Neural-network predictions for materials that may not exist (not simulated directly):

We ran ML-DFT-r2SCAN on Sr2ScGaO5 (Imma) and found that its isochoric specific heat at 298 K is 0.491 J/(g K).
When HfLaO6Sb (P-1, triclinic) is calculated with ML-DFT-r2SCAN, the isochoric specific heat at 298 K is 0.322 J/(g K).